Machine-learning estimates for possibly hypothetical materials:

Formula	Symmetry	System	Theory	Remark	Result
tetragonal PbCd₃S₄	I4̄2m	point defect Vac(S), at the chemical potential limit most favorable to the defect	ML-r2SCAN with HSE06 band edges	further charges may be stable	formation energy with Fermi level at valence band top (charge +2) -0.30 eV
monoclinic AgSF₅	Cc	-	ML-r²SCAN	-	electronic polarisability 7.7 Å³ per formula unit
monoclinic Ca₆Co₂Te₄P₂O₃	C2/m	-	ML-r2SCAN+rVV10	-	longitudinal sound speed 4.65 km/s
orthorhombic AlBrO₄	Pnma	-	ML-r2SCAN shifted to the HSE06 gap	-	onset of direct absorption at 10 per μm 6.22 eV
triclinic Li₂CuTe₂O₈	P1̄	-	ML-r²SCAN	-	zero point energy 72.6 meV/atom
RhAu3Si2	C2/m	-	ML-r²SCAN	-	elastic constant (C66) 39.6 GPa
orthorhombic ZnSi₂O₅	Cmc2₁	-	ML-r²SCAN	-	highest longitudinal phonon frequency at gamma 1259 cm-1
CdP₂(010) (Pna2₁) covered by ZrGe(001) (Pnma)	-	-	ML-r2SCAN+rVV10	-	shortest distance across 2.49 Å